{"compound": "Ag2ZnGeSe4", "space_group": "I4/m, #87", "system": "temperature: 300", "method": "ML-r2SCAN+rVV10", "mean lattice thermal conductivity with one isotope of each element at 300 K by the Boltzmann equation in r2SCAN [W/(m K)]": 0.4}
{"compound": "SrCuAs2O7", "space_group": "P2_1/c, #14", "system": "at 300 K", "method": "ML-r2SCAN+U", "isotopically pure lattice thermal conductivity [W/(m K)]": 2.6}
{"compound": "LiBa3TaO6", "space_group": "R-3c, #167", "system": "at 300 K", "method": "ML-r2SCAN", "isotopically pure lattice thermal conductivity [W/(m K)]": 1.6}
{"compound": "YIn3S6", "space_group": "P21/m", "system": "at 300 K", "method": "ML-r2SCAN", "isotopically pure lattice thermal conductivity [W/(m K)]": 1.5}
{"compound": "Na6TiSn9Br2F24", "space_group": "C2/m", "system": "at 300 K", "method": "ML-r2SCAN+U", "isotopically pure lattice thermal conductivity [W/(m K)]": 0.6}
{"compound": "Ba3HfSi2O9", "space_group": "P-3m1", "system": "at 300 K", "method": "ML-r2SCAN", "isotopically pure lattice thermal conductivity [W/(m K)]": 6}
{"compound": "La4N2S3", "space_group": "C2/c, #15", "system": "at 300 K", "method": "ML-r2SCAN", "isotopically pure lattice thermal conductivity [W/(m K)]": 2.9}
{"compound": "CaMgGe", "space_group": "Pnma, #62", "system": "temperature: 300", "method": "ML-r2SCAN+rVV10", "mean lattice thermal conductivity with one isotope of each element at 300 K by the Boltzmann equation in r2SCAN [W/(m K)]": 5}